Machine-learning estimates for possibly hypothetical materials (not calculations).

[ML-r²SCAN+D4] CuBi₂SbAs₂S₉ (C2/m): G = 15.5 GPa
[ML-r²SCAN+rVV10] Gd6As5F (Imm2), (101) surface: WF = 3.27 eV
[ML-r2SCAN] Te₁₅.₇Si₉Hf₈.₇O₆₆.₇ glass (remark: a learned potential made the glass): static relative permittivity εr = 12.5
[ML-r2SCAN] Mg2Nb5Mo9Ir10 (C2/m): predicted energy band gap = 0.00 eV
[ML-HSE06] LiIn4Al3As6Te2 (P-4): clamped-ion dielectric permittivity ε(∞) = 8.9
[ML-r2SCAN] SrV2O6 (P21/c) (remark: without LO-TO splitting): ω_max(Γ) = 935 cm-1
[ML-r²SCAN+rVV10] Sr₃₂.₇Sn₁₁.₅O₅₅.₈ glass (remark: a learned potential made the glass): mass density = 4.97 g/cc
[ML-HSE06 + SOC] InAs/InGaSb (In content 18.75%) heterojunction grown on InAs(110) (remark: this method failed a lab check): conduction-band offset (In₀.₁₈₇₅Ga₀.₈₁₂₅Sb minus InAs) = 0.88 eV
[ML-r²SCAN+rVV10] amorphous S26Te74 (remark: a learned potential made the glass): mass density = 5.09 g/cc
[ML-r²SCAN+rVV10] tin-selenium glass (24 at.% Sn and 76 at.% Se) (remark: a learned potential made the glass): formation energy E_f = -0.17 eV per atom
[ML-r2SCAN] Sr₂Ga₃Al(30-31) surface (P-6m2): WF = 3.34 eV
[ML-r2SCAN] YHf₃TaIr (Pmma): plasma frequency = 2.96 eV
[ML-r²SCAN with HSE06 band edges] Ge (001)–Ti₂AlN interface (remark: this method failed a lab check): n-SBH = 0.47 eV
[ML-HSE06] C₈H₃F₂NO (P2₁2₁2₁): clamped-ion dielectric permittivity ε(∞) = 2.77
[ML-r2SCAN] TiCr2Al (Fm-3m): ρ(300 K) = 40.4 μΩ·cm
[ML-HSE06] BaAgO₂ (P2₁/c): total (electronic + ionic) dielectric constant = 17.8
[ML-DD-RSH-CAM] Ge3Te2Se (P3m1), Sb on Ge's site (remark: further charges may be stable): E(1+/0) - E_VBM = 0.58 eV
[ML-r2SCAN] MgTi/a-SiO₂ interface (remark: a learned potential made the glass): rigid work of separation = 1.36 J/m2
[ML-rev-vdW-DF2] Mn₄GaCS₈ (C2/m): predicted energy band gap = 0.00 eV
[ML-r2SCAN] Zr₂₅Al₅.₅Ti₃.₈O₆₅.₈ glass (remark: a learned potential made the glass): static relative permittivity εr = 21.8
[ML-r²SCAN with HSE06's shift] Ti₁₆.₇Ge₁₆.₇O₆₆.₇ glass (remark: a learned potential made the glass; this method failed a lab check): predicted band gap energy by the Tauc method = 4.43 eV
[ML-r²SCAN+rVV10] trigonal CaZn₂As₂ (0001) with a cubic TaC (100) overlayer (remark: this method failed a lab check): work of separation (WoS) = 1.04 J/m2
[ML-r²SCAN+rVV10 with HSE06 band edges] monolayer Sb2Te3 on Pb(100) (remark: this method failed a lab check): n-SBH = -0.22 eV
[ML-r²SCAN+rVV10 with HSE06 band edges] As₂Se₃ (R-3m), Se vacancy defect (Vac_Se), Δμ at the growth limit of lowest defect ΔHf (remark: further charges may be stable): formation energy with the Fermi level at midgap = 0.72 eV